Surrogate-model predictions

bixbyite Sc2O3, interstitial vanadium diffusion, +1 charge state by estimated DFT-HSE06 → migration barrier 1.9 eV
SiC (F-43m), N(i)(+3), 3C by surrogate r2SCAN → rate-limiting migration barrier 2.82 eV
ZnTe (F-43m), silicon migration by the interstitial mechanism, zinc-blende, charge +2 by estimated HSE06 → energy barrier for diffusion (excluding formation) 0.78 eV
BeO (P63mc), I_int in the +1 charge state, wurtzite by ML-predicted r2SCAN → energy barrier for diffusion (excluding formation) 1.81 eV
Hf0.5Zr0.5O2 in hafnia's polar orthorhombic form, with Hf and Zr in alternate (001) planes, Mn_i in charge state +3 by surrogate HSE06 → migration barrier 2.26 eV
β-Si3N4, interstitial S atoms, q = +2 by ML-r2SCAN → energy barrier for diffusion (excluding formation) 0.58 eV
InGaZnO4 (P2/m), interstitial Ta atoms, q = +2, ordered crystalline by estimated r2SCAN → energy barrier for diffusion (excluding formation) 1.05 eV
Y2O3 (Ia-3), I hopping via vacancies, bixbyite, on O's site, paired with a vacancy of O, charge +1 by ML-estimated r2SCAN → long-range migration barrier 2.96 eV
ZrSiO4 (I41/amd), Sb atom at an interstitial site, q = +1, zircon-type by ML-estimated r2SCAN → kinetic barrier to long-range diffusion 0.55 eV
AlN (P63mc), I_N with a neighbouring V_N, q = -1, wurtzite by ML-r2SCAN → migration enthalpy 4.93 eV
ZnSe (F-43m), S migration by the interstitial mechanism, zinc-blende, charge +2 by surrogate r2SCAN → migration barrier 0.79 eV
HfO2 (P21/c), B in interstitial configuration in the +1 charge state, monoclinic by ML-estimated r2SCAN → migration energy 1.27 eV